Please note that all values here are machine-learned estimates of the indicated method's results, not actual calculations or measurements. Some random noise has been added.

The ML-estimated HSE06 result for the pairing energy (isolated neutral defects minus neutral pair, positive if bound) of the Na interstitial with an interstitial Cl atom as its nearest neighbour in TiO2 (I41/amd) is 3.0 eV.
In this work, the binding energy (separated minus paired, all defects neutral) for bixbyite Y2O3 containing the F_i defect and the Nb-on-Y substitution as nearest neighbours at the ML-estimated HSE06 level is 5.1 eV.
Note on the nearest-neighbour configuration of a single Cl atom replacing As and one W atom in an interstitial position in GaAs: association energy (energy released on pairing, with all species neutral) with ML-estimated HSE06 is 0.34 eV.
What does ML-estimated HSE06 give for the defect-defect binding energy of C with Cl occupying one C site sitting right next to an interstitial O atom (remark: all defects neutral)? 4.2 eV.
If you need the pair binding energy (neutral charge states, negative if unbound) for Se on the P sublattice with Bi on the In sublattice as its nearest neighbour in zinc-blende InP, ML-estimated HSE06 gives 0.6 eV.
In the ML-estimated HSE06 description of the nearest-neighbour pair of a single In atom replacing Zn and a single Pt interstitial in ZnO (P63mc), the complex binding energy (sum of the two neutral formation energies minus that of the neutral pair) is 1.1 eV.
If ML-estimated HSE06 is used for the Na interstitial and the Nb interstitial on neighbouring sites in In2O3 (Ia-3), the resulting binding energy (drop in energy from two distant neutral defects to one neutral pair) is -0.4 eV.
For Cu at a site normally held by N directly beside the Fe-on-Si substitution in Si2N2O, the ML-estimated HSE06 neutral-pair binding energy is 3.13 eV.
The pair binding energy (neutral charge states, negative if unbound) obtained with ML-estimated HSE06 for a vacant Zn site paired with substitutional Cu on the Zn site at nearest-neighbour distance in zinc-blende ZnSe is 0.2 eV.
Note that the ML-estimated HSE06 binding energy for a vacancy on the S sublattice in the first coordination shell of Ru at a site normally held by W in bulk 2H-WS2 (remark: all defects neutral) is about 1.1 eV.
If ML-estimated HSE06 is used for InGaAs2 containing the In vacancy and interstitial Zn as nearest neighbours (remark: all defects neutral), the resulting pairwise binding energy is 3.9 eV.
